Learned estimates of DFT results (not first-principles results):

| compound | space group | method | conduction-band effective mass [m0] |
|---|---|---|---|
| orthorhombic Ba2Se3 (barium selenide) | Cmc2_1, no. 36 | ML-r²SCAN+rVV10 | 0.47 |
| monoclinic Zn2Ag3TaO6 (zinc silver tantalum oxide) | C2/m, no. 12 | ML-r2SCAN | 0.46 |
| tetragonal LiBe2BO4 | I-42m, no. 121 | ML-r2SCAN | 0.59 |
| γ-Sr3WO6 | - | ML-r2SCAN | 1.73 |
| orthorhombic BiAl2P3 (bismuth aluminum phosphide) | Cmc2_1, no. 36 | ML-r²SCAN, without spin-orbit coupling, over all directions | 0.38 |
| cubic Ba2Sb2O7 | Fd-3m, no. 227 | ML-r2SCAN | 0.214 |
| tetragonal Pb2TiSnO6 (lead titanium tin oxide) | I4mm, no. 107 | ML-r²SCAN+U | 0.72 |
| monoclinic Lu2Sn4O7 (lutetium tin oxide) | P2_1, no. 4 | ML-r2SCAN | 0.83 |